ML-r2SCAN meta-GGA gives Na$_{6}$Er$_{6}$Al$_{6}$Si$_{2}$O$_{25}$ (P4, no. 75) (at T = 300 K) a phonon thermal conductivity of the isotopically pure crystal of 2.29 W/(m·K).
ML-r2SCAN with HSE06's shift gives amorphous Hf$_{0.45}$Si$_{0.3}$La$_{0.18}$Ti$_{0.07}$O$_{1.91}$ (remark: a learned potential made the glass; this method failed a lab check) an estimated optical band gap E$_{g}$ from the Tauc plot of 4.68 eV.
ML-r2SCAN meta-GGA predicts that paired Co-on-Nb and Nb-on-Co antisites in CoNb$_{2}$N$_{3}$ (P6$_{3}$/mcm, no. 193) (charge: 0) has an energy required to interchange two atoms on nearby lattice sites of 2.66 eV.
ML-r2SCAN+rVV10 predicts that Fm-3m YSe(100) on P63mc CdS(10-10) (remark: this method failed a lab check) has an interface separation energy of 0.88 J/m².
ML-r2SCANh gives CaPbV$_{2}$O$_{8}$ (I$\bar{4}$m2, no. 119) an estimated band gap of 2.73 eV.
ML-r2SCAN meta-GGA gives the interface between crystalline NbN and a-HfSiO$_{4}$, interfacial oxygen 7 nm⁻² (remark: a learned potential made the glass; this method failed a lab check) an effective work function of 5.69 eV.
ML-r2SCAN+U gives FeAl2V3O12 (C2/m) an effective hole mass of 3.4 m_0.
ML-HSE06 hybrid DFT predicts that amorphous Si$_{0.69}$Ta$_{0.31}$O$_{x}$N$_{y}$ (N/(N+O) = 0.27) (remark: a learned potential made the glass) has an estimated band gap including tail states of 3.40 eV.
ML-r2SCAN+rVV10 predicts that Sr2Ca2As2O (I4/mmm) (at 300 K) has a phonon thermal conductivity of the isotopically pure crystal of 4.6 W/(m·K).
ML-r2SCAN meta-GGA predicts that Ba3Ni2H9 (P-3m1) has an estimated band gap of 0.00 eV.
ML-r2SCAN meta-GGA gives the (112) surface of Zr5Zn2In (I4/mmm) a specific surface energy of 1.72 J/m².
ML-r2SCAN+rVV10 predicts that TaN(11$\bar{2}$0) [P$\bar{6}$m2] with a LaZn$_{5}$(10$\bar{1}$0) [P6/mmm] overlayer (remark: this method failed a lab check) has an interface separation energy of 3.20 J/m².
ML-r2SCAN+rVV10 gives amorphous Ti$_{0.41}$Hf$_{0.33}$Al$_{0.26}$O$_{1.87}$ (remark: a learned potential made the glass) a mass density ρ$_{m}$ of 5.84 g/cc.
ML-r2SCAN meta-GGA gives Ti$_{4}$ZnC$_{2}$S (P$\bar{6}$m2, no. 187) an enthalpy of formation of -1.01 eV/atom.
ML-r2SCAN+rVV10 with HSE06 band edges predicts that Mn on Cd's site in Mg3CdTe4 (P-43m) (remark: further charges may be stable) has a (+1/0) CTL above the VBM of 0.01 eV.
ML-r2SCAN+rVV10 predicts that CsMg$_{4}$Sb$_{2}$P (P4/mmm, no. 123) has an enthalpy of formation of -0.66 eV/atom.